Surrogate-model predictions

ML-estimated r2SCAN+rVV10 predicts that Fm-3m Rh2P(110) on Pnma Pd3B(010) has a work of separation of 2.6 J/m².
ML-estimated r2SCAN+rVV10 predicts that Cmcm CaSO4(001) covered by I4/mcm Ta2B(101) (remark: this method failed a lab check: work of separation) has a work of separation of 0.8 J/m².
ML-estimated r2SCAN+rVV10 gives P-6m2 LiPd(0001) on P43212 ZnP2(001) (remark: this method failed a lab check: work of separation) a work of separation of 1.6 J/m².
ML-estimated r2SCAN+rVV10 predicts that Cmcm ScGe(010) on P63/mcm Ti5Si3(0001) has a work of separation of 2.4 J/m².
ML-estimated r2SCAN+rVV10 gives I4/mcm Hf2Si(001) on Cmcm InI(010) (remark: this method failed a lab check: work of separation) a work of separation of 1.8 J/m².
ML-estimated r2SCAN+rVV10 predicts that Fm-3m Pd(100) covered by Pm-3m NbRh3(111) has a work of separation of 4.3 J/m².
ML-estimated r2SCAN+rVV10 predicts that Pm-3m LaAlO3(110) covered by I-42m Cu2ZnGeSe4(001) has a work of separation of 0.7 J/m².
ML-estimated r2SCAN+rVV10 predicts that Im-3m Li(110) on P63/mmc GaSe(0001) (remark: this method failed a lab check: work of separation) has a work of separation of 0.8 J/m².
ML-estimated r2SCAN+rVV10 predicts that I4_1/a CaZnF4(101) covered by Fd-3m MgCu2(111) (remark: this method failed a lab check: work of separation) has a work of separation of 1.9 J/m².
ML-estimated r2SCAN+rVV10 predicts that R-3c GaF3(11-20) covered by Fm-3m ThSe(100) (remark: this method failed a lab check: work of separation) has a work of separation of 1.9 J/m².
ML-estimated r2SCAN+rVV10 gives Pa-3 PtAs2(110) covered by Fm-3m BaF2(110) a work of separation of 0.4 J/m².
ML-estimated r2SCAN+rVV10 gives Be(0001) deposited on YSi(010) (remark: this method has passed no lab check, and failed one on pairs that react) a work of separation of 2.2 J/m².
ML-estimated r2SCAN+rVV10 gives P6/mmm TiB2(0001) on Pm-3m CoGa(111) a work of separation of 5.3 J/m².
ML-estimated r2SCAN+rVV10 gives Pm-3m BaSnO3(100) covered by P6/mmm HfB2(11-20) (remark: this method failed a lab check: work of separation) a work of separation of 2.8 J/m².
ML-estimated r2SCAN+rVV10 gives I4/mmm Ba4As2O(001) covered by R-3c LaAlO3(10-14) a work of separation of 0.9 J/m².
ML-estimated r2SCAN+rVV10 gives Pm-3m Ti3AlC(111) covered by Fm-3m Cu(111) a work of separation of 3.7 J/m².